Properties predicted by machine learning for materials that may not exist.

compound, symmetry, functional, resistivity at 300 K [μΩ cm]
BGeNi4, P2_1/m, ML-DFT (PBEsol), 21.0
sodium carbide (NaC2), R-3m, ML-r2SCAN meta-GGA, 9.4
SrIn18Ga3Sn8Pt2, Pmmm, ML-r2SCAN meta-GGA, 59
intermetallic VMo3, Fm-3m, ML-DFT (PBEsol), 5.1
intermetallic NiPt, R-3m, ML-DFT (PBEsol), 4.23
Nd6InMo3N10, I-4m2, ML-r2SCAN meta-GGA, 108
Cd10FeCo3Ag10, C2/m, ML-r2SCAN meta-GGA, 13.6
intermetallic Th3Fe14Be, P-62m, ML-r2SCAN meta-GGA, 54
Co2O12Rb2Ta3W, R3m, ML-r2SCAN meta-GGA, 71
Ca3SnC, Pm-3m, ML-r2SCAN meta-GGA, 48
magnesium rhodium indium silicide (MgRh4In2Si), P4/mmm, ML-r2SCAN meta-GGA, 7.3
intermetallic Ni4Pt3, P-3m1, ML-r2SCAN meta-GGA, 4.7
Y5Co4B6Pt5, Immm, ML-r2SCAN meta-GGA, 58
PPtRhSc2Zr, P-62c, ML-PBEsol + SOC, 127
cobalt ruthenium gallium silicide (CoRuGaSi), P4/nmm, ML-r2SCAN meta-GGA, 8.3
Nb3NiTeSe7, C2, ML-r2SCAN meta-GGA, 169
Nb5Ga2Al, I4/mcm, ML-r2SCAN meta-GGA, 52
MgErGa2, Fm-3m, ML-r2SCAN meta-GGA, 12.3
intermetallic MnFe2NiAl4, P-4m2, ML-r2SCAN meta-GGA, 25.2
intermetallic Ni3Ag4, C2/m, ML-r2SCAN meta-GGA, 6.2
magnesium tantalum indium nitride (Mg4Ta15In7N11), P6_3mc, ML-r2SCAN meta-GGA, 59
Y2AlZnGe4, I4/mmm, ML-r2SCAN meta-GGA, 29.7
erbium mercury telluride (ErHgTe), P6_3/mmc, ML-r2SCAN meta-GGA, 73
Ni3Ge, Pm-3m, ML-PBEsol + SOC, 42.5